## ordered Cs₀.₅Na₀.₂₅Li₀.₂₅AgPo (P3̄m1)
ML-DFT-r2SCAN results
remark: without LO-TO splitting
highest Γ-point phonon frequency: 232 1/cm

## PbMnO₄ (I4₁/amd), Bi-for-Pb substitution
an ML model of the study of a defect (r²SCAN, against HSE06's band edges, with one trapped carrier's self-interaction removed) results
remark: further charges may be stable
ΔEf of the defect at midgap under optimal growth conditions for its formation: -0.03 eV

## Y₃Cu₄Ga₄ (I4̄3m)
ML-r²SCAN, quasi-harmonic to first order results
r2SCAN-calculated average linear thermal expansivity at T = 300 K: 13.6 ×10⁻⁶ K⁻¹

## cubic potassium chloride (100)/NaCl-type lanthanum bismuthide (100)
ML-r²SCAN+rVV10 results
remark: this method failed a lab check
interface separation energy: 0.41 J m-2

## Zr₂Fe₃Ni (P6₃/mmc), (101̄3) facet
ML-DFT-r2SCAN results
work function Φ: 3.67 eV

## Mg₄NiO₅ (C2/c)
ML-r²SCAN0 results
static dielectric constant κ: 9.5

## V₄W₃Se₁₂ (Pmm2), neutral vacancy on the Se sublattice, Se-rich
ML-DFT-r2SCAN results
formation energy: 2.80 eV

## largely disordered Ru3Pt on amorphous ZrO2
ML-DFT-r2SCAN results
remark: a learned potential made the glass
rigid work of separation: 1.84 J m-2

## tetragonal cesium azide (101) deposited on cubic gallium arsenide (110)
ML-r²SCAN+rVV10 with HSE06 band edges results
valence band offset Ev(CsN₃) − Ev(GaAs): -2.40 eV

## Tb₃CuO₆ (P1̄)
ML-DFT-HSE06 results
high-frequency relative permittivity: 4.64

## junction between Hg₀.₁₂₅Mg₀.₈₇₅Se₀.₆₂₅Te₀.₃₇₅ and aluminum phosphide (substrate: InP(001))
ML-HSE06 with spin–orbit coupling results
remark: this method failed a lab check
valence band offset Ev(Hg₀.₁₂₅Mg₀.₈₇₅Se₀.₆₂₅Te₀.₃₇₅) − Ev(AlP): -0.12 eV

## NdBCSe (R-3)
ML-DFT-HSE06 results
high-frequency relative permittivity: 8.2

## Ga(010) on MgAl2O4(001) (spinel structure)
ML-r²SCAN+rVV10 with HSE06 band edges results
electron Schottky barrier: 3.75 eV

## amorphous alumina/Re₃Pt interface
ML-DFT-r2SCAN results
remark: a learned potential made the glass
rigid work of separation: 1.75 J m-2

## Zr₂SiAsSe₂ (Pmmm), (120) facet
ML-DFT-r2SCAN results
specific surface energy: 0.58 J m-2

## a-Al₀.₆₂B₀.₃₈OxNy (N/(N+O) = 0.59)
ML-r²SCAN+rVV10 results
remark: a learned potential made the glass
energy of formation from the elements: -1.87 eV atom⁻¹